Rough figures, taken from calculations and perturbed at random.

Entry for the Zr–Ba complex (Zr_Hf–Ba_Hf) in monoclinic HfO2 (P21/c) (remark: the host may rearrange around Ba_Hf–Zr_Hf(0)): approximate DFT-r2SCAN metastable (0/-1) charge transition level above the VBM = about 0.92 eV.
Our approximate DFT-r2SCAN estimate of the metastable (+7/+6) charge transition level above the VBM for the S–F complex (S_O–F_O) in baddeleyite-type HfO2 (remark: F_O–S_O(+7) is lower with its parts further apart; F_O–S_O(+7) may not be converged; a level of F_O–S_O may be missing) is about 0.04 eV.
Property: metastable (+2/+1) charge transition level above the VBM; system: the N–S complex (N_i–S_O) in baddeleyite-type HfO2 (remark: S_O–N_i(+1) can rearrange into a lower defect; S_O–N_i can rearrange into a lower defect; a level of S_O–N_i may be missing); approximate DFT-r2SCAN value: about 1.04 eV.
For the Mg–F complex (Mg_Ga–F_N) in α-GaN, the approximate DFT-r2SCAN metastable (0/-1) charge transition level above the VBM is about 1.8 eV.
The approximate DFT-r2SCAN result for the metastable (-1/-2) charge transition level above the VBM of the vacancy–Li complex (Vac_O–Li_Ga) in beta-Ga2O3 (C2/m) is 1.90 eV.
